## Bi2V2O7 (Cc)
ML-r²SCAN+U results
formation energy from the elements: -2.00 eV atom⁻¹

## Sr2V2O7 (Cmc2_1)
ML-DFT-r2SCAN results
formation energy from the elements: -2.96 eV atom⁻¹

## Al4In8Ga15Ni6 (Pmm2)
ML-DFT-r2SCAN results
formation energy from the elements: -0.14 eV atom⁻¹

## Th4AlGe (I422)
ML-DFT-r2SCAN results
formation energy from the elements: -0.41 eV atom⁻¹

## CuPdSe2 (Pmna)
ML-r²SCAN+rVV10 results
formation energy from the elements: -0.25 eV atom⁻¹

## YV2Co10 (Immm)
ML-DFT-r2SCAN results
formation energy from the elements: -0.05 eV atom⁻¹

## BePt4S5 (P-4m2)
ML-optB86b-vdW results
formation energy from the elements: -0.55 eV atom⁻¹

## K2BaPb2Se4 (C2/m)
ML-r²SCAN+rVV10 results
formation energy from the elements: -1.25 eV atom⁻¹